Values estimated by a neural network for real and hypothetical materials.

## ScSn3 (Pm-3m), (111) surface
ML-DFT-r2SCAN results
work function φ: 4.04 eV

## HfTaSb (I4/mmm), (411) surface
ML-DFT-r2SCAN results
work function φ: 3.97 eV